Throughout this document, values are a machine-learned model's estimates of what the named functional would produce, not calculations or measurements. Some random noise has been added.

If you need the pair binding energy (neutral charge states, negative if unbound) for a defect pair in germanium with one Te atom in place of a host Ge atom next to the C-on-Ge substitution, ML-estimated HSE06 gives 0.68 eV.
As for the Bi(0001)/TiSi(210) (FeB structure) interface with 9.6e14 H atoms per square centimetre (remark: not checked against measurements), the interfacial work of separation (both surfaces relaxed, impurity retained by the one that binds it more strongly) with ML-estimated r2SCAN comes out at about 0.2 J/m2.
Within the ML-estimated r2SCAN approximation, the dopant segregation energy for the Ti interstitial where Mo meets SiGe(001) (remark: an idealized interface) takes the value -2.2 eV.
The ML-estimated HSE06 functional places the neutral-state binding energy for the first-neighbour pair formed by substitutional Ni on the Ga site and the As monovacancy in zinc-blende GaAs at 1.1 eV.
Applied to the Pb(001)/Ti2N(111) (anti-rutile structure) stack with B at an areal density of 8.3 nm^-2 between the layers (remark: this method has passed no lab check, and failed one on pairs that react), ML-estimated r2SCAN+rVV10 gives the relaxed separation work (lower of the values for leaving the impurity on the film or on the substrate) as 1.4 J/m2.
Density functional theory with ML-estimated HSE06 puts the binding energy for the Na interstitial as a nearest neighbour of C at a site normally held by N in wurtzite AlN (remark: all defects neutral) at about 4.15 eV.
When silicon with Mn at a site normally held by Si sitting right next to a single Pd interstitial is treated with ML-estimated HSE06, the neutral-pair binding energy is 1.73 eV.
Evaluating the dopant segregation energy (positive if the dopant prefers the semiconductor interior to every interface site) for Bi substituting for Ge at the buried interface of Eu (bcc)-covered Ge(001) (remark: an idealized interface) with ML-estimated r2SCAN gives -1.5 eV.
[ML-estimated r2SCAN+rVV10] The relaxed separation work (lower of the values for leaving the impurity on the film or on the substrate) for the Ir(111)/B-type pentoxide-type Nb2O5(110) interface after the addition of H at an areal density of 10.9 nm^-2 (remark: this method failed a lab check: a work of adhesion's change between two substrates) is about 0.9 J/m2.
Using ML-estimated r2SCAN+rVV10, we find that the relaxed separation work (lower of the values for leaving the impurity on the film or on the substrate) for the Au(001)/Fe2P-type Pd2Si(0001) junction incorporating an amount of F equivalent to 1/4 ML (remark: this method has passed no lab check, and failed one on pairs that react) is 1.59 J/m2.
The ML-estimated r2SCAN interfacial work of separation for a film of Al(111) on Nb-ended NbB2(0001) (aluminium diboride structure) with a sheet density of 1.4e15 Cl atoms per cm² at the interface (remark: not checked against measurements) is 0.8 J/m2.
For the binding energy (separated minus paired, all defects neutral) of interstitial Cu captured by a single Ge vacancy in rutile GeO2, ML-estimated HSE06 yields 9.07 eV.
Q: What is the ML-estimated HSE06 neutral-pair binding energy (positive when the pair is more stable than its separate neutral parts) for interstitial Cu and substitutional Bi on the O site side by side in monoclinic HfO2? A: 2.9 eV.
Within the ML-estimated HSE06 approximation, the defect-defect binding energy for a defect pair in SnO2 (P42/mnm) with the S-on-O substitution next to one Al atom in place of a host Sn atom (remark: all defects neutral) takes the value 1.1 eV.
